Machine-learning estimates, not calculations

P-6m2 TaN(10-11) on top of P213 PdGa(110)
functional: ML-predicted r2SCAN+rVV10
ideal work of separation: 3.33 J/m^2

CoAl(110) on a HfO2(100) (polar orthorhombic hafnia type) substrate
functional: ML-predicted r2SCAN+rVV10
remark: this method failed a lab check: a work of adhesion's change between two substrates
ideal work of separation: 1.48 J/m^2

P6/mmm YGa2(0001) on Pnma SrV2O6(100)
functional: ML-predicted r2SCAN+rVV10
remark: this method failed a lab check: work of separation
ideal work of separation: 2.15 J/m^2

P42/mnm CrO2(110) on P-1 Nb2Se9(010)
functional: ML-predicted r2SCAN+rVV10
remark: this method failed a lab check: work of separation
ideal work of separation: 1 J/m^2